Learned estimates of DFT results for real and hypothetical materials (not simulated directly).

When monoclinic La4TiIn3GaO14 (P21/c) is calculated with ML-r2SCAN meta-GGA (remark: without LO-TO splitting), the highest phonon wavenumber at q = 0 (without LO–TO splitting) is 702 cm-1. We ran ML-r2SCAN meta-GGA on HfLaN2 (P4/mmm) (remark: without LO-TO splitting) and found that its highest phonon wavenumber at q = 0 (without LO–TO splitting) is 513 cm-1. We ran ML-r2SCAN meta-GGA on HfMnCo2 (Fm-3m) (remark: without LO-TO splitting) and found that its highest phonon wavenumber at q = 0 (without LO–TO splitting) is 248 cm-1. We ran ML-r2SCAN meta-GGA on BaScO(AsO4) (C2/c) (remark: without LO-TO splitting) and found that its highest phonon wavenumber at q = 0 (without LO–TO splitting) is 860 cm-1. When triclinic SeGeTe (P-1) is calculated with ML-r²SCAN+rVV10 (remark: without LO-TO splitting), the highest phonon wavenumber at q = 0 (without LO–TO splitting) is 289 cm-1. When MgZnCrHgO7 (P1) is calculated with ML-r²SCAN+U (remark: without LO-TO splitting), the highest phonon wavenumber at q = 0 (without LO–TO splitting) is 1023 cm-1. When LiInGaSi2N5 (P-1) is calculated with ML-r2SCAN meta-GGA (remark: without LO-TO splitting), the highest phonon wavenumber at q = 0 (without LO–TO splitting) is 939 cm-1. We ran ML-r2SCAN meta-GGA on tetragonal Y2HfN2S2 (I4/mmm) (remark: without LO-TO splitting) and found that its highest phonon wavenumber at q = 0 (without LO–TO splitting) is 625 cm-1. We ran ML-r²SCAN0 on orthorhombic Ba2Ca(BO3)2 (Ccce) (remark: without LO-TO splitting) and found that its highest phonon wavenumber at q = 0 (without LO–TO splitting) is 1333 cm-1. When Sr3Ca3As2N2 (P213) is calculated with ML-r²SCAN+rVV10 (remark: without LO-TO splitting), the highest phonon wavenumber at q = 0 (without LO–TO splitting) is 443 cm-1. When monoclinic Cs2CaPuMgGeO9 (P21/m) is calculated with ML-r2SCAN meta-GGA (remark: without LO-TO splitting), the highest phonon wavenumber at q = 0 (without LO–TO splitting) is 859 cm-1. When tetragonal Bi2MoO6 (P42/mnm) is calculated with ML-r2SCAN meta-GGA (remark: without LO-TO splitting), the highest phonon wavenumber at q = 0 (without LO–TO splitting) is 749 cm-1. We ran ML-r²SCAN+rVV10 on BaIn4Te10Se2 (P3121) (remark: without LO-TO splitting) and found that its highest phonon wavenumber at q = 0 (without LO–TO splitting) is 205 cm-1. We ran ML-r2SCAN meta-GGA on Gd3Sc3Cd2Se2O9 (Pnma) (remark: without LO-TO splitting) and found that its highest phonon wavenumber at q = 0 (without LO–TO splitting) is 696 cm-1. We ran ML-r²SCANh on tetragonal In2Al3As5 (I-4m2) (remark: without LO-TO splitting) and found that its highest phonon wavenumber at q = 0 (without LO–TO splitting) is 378 cm-1. When orthorhombic Ba6SeS4O (Pbam) is calculated with ML-r²SCAN+rVV10 (remark: without LO-TO splitting), the highest phonon wavenumber at q = 0 (without LO–TO splitting) is 295 cm-1. When Sc4CaN4 (I4/m) is calculated with ML-r2SCAN meta-GGA (remark: without LO-TO splitting), the highest phonon wavenumber at q = 0 (without LO–TO splitting) is 580 cm-1. When tetragonal H38C31NClO6 (I-4) is calculated with ML-r2SCAN meta-GGA (remark: without LO-TO splitting), the highest phonon wavenumber at q = 0 (without LO–TO splitting) is 3306 cm-1. We ran ML-r²SCAN+rVV10 on triclinic ZnB11H18C11O8 (P-1) (remark: without LO-TO splitting) and found that its highest phonon wavenumber at q = 0 (without LO–TO splitting) is 3279 cm-1. When orthorhombic K2AgNbS4 (Fddd) is calculated with ML-r2SCAN meta-GGA (remark: without LO-TO splitting), the highest phonon wavenumber at q = 0 (without LO–TO splitting) is 442 cm-1. When rhombohedral indium(III) chloride (InCl3) (R-3) is calculated with ML-r²SCAN+rVV10 (remark: without LO-TO splitting), the highest phonon wavenumber at q = 0 (without LO–TO splitting) is 299 cm-1. We ran ML-r2SCAN meta-GGA on orthorhombic Ag3B6O10I (Pnma) (remark: without LO-TO splitting) and found that its highest phonon wavenumber at q = 0 (without LO–TO splitting) is 1476 cm-1. We ran ML-r2SCAN meta-GGA on Sc2Tc2C3 (C2/m) (remark: without LO-TO splitting) and found that its highest phonon wavenumber at q = 0 (without LO–TO splitting) is 782 cm-1. We ran ML-r²SCAN+rVV10 on In7AlAs8 (F-43m) (remark: without LO-TO splitting) and found that its highest phonon wavenumber at q = 0 (without LO–TO splitting) is 319 cm-1.